Machine-learning estimates, not calculations

{"formula": "CuAu (101)/β-YF3-type YF3 (001) interface", "xc": "estimated r²SCAN+rVV10", "remark": "this method failed a lab check: a work of adhesion's change between two substrates", "interfacial cleavage energy [J m-2]": 0.57}
{"formula": "hexagonal LaCu2 (0001)/tetragonal ZrO2 (100)", "xc": "estimated r²SCAN+rVV10", "remark": "this method failed a lab check: work of separation", "work of separation (WoS) [J m-2]": 1.59}
{"formula": "hexagonal Ti2AlC (0001)/orthorhombic YAlO3 (110)", "xc": "estimated r²SCAN+rVV10", "remark": "this method failed a lab check: work of separation", "work of separation (WoS) [J m-2]": 2.46}
{"formula": "L12 VRh3 (100)/rhombohedral LaCuO3 (01-12)", "xc": "estimated r²SCAN+rVV10", "work of separation (WoS) [J m-2]": 5.72}